Estimates for ideal, clean interfaces

| compound | functional | remark | work of separation (WoS) [J m-2] |
|---|---|---|---|
| Mo<sub>2</sub>GaC(10-10) on a NbRu(101) substrate | estimated r2SCAN+rVV10 | - | 3.64 |
| BaCl<sub>2</sub>(001) on a BeO(10-10) substrate | estimated r2SCAN+rVV10 | - | 0.46 |
| fcc Co(111) on a SrNiF<sub>6</sub>(11-20) substrate | estimated r2SCAN+rVV10 | this method failed a lab check: work of separation | 2.11 |
| TmOI(001) on an AlP(100) substrate | estimated r2SCAN+rVV10 | - | 0.49 |